{"formula": "γ2-AuZn3 (111)", "xc": "ML-r²SCAN", "surface energy per unit area [J/m^2]": 0.9}